Estimates for ideal, clean interfaces

compound, method, work of separation [J/m²]
P6/mmm YSi2(10-10) on Fd-3m PrPt2(110), estimated r2SCAN+rVV10, 3.19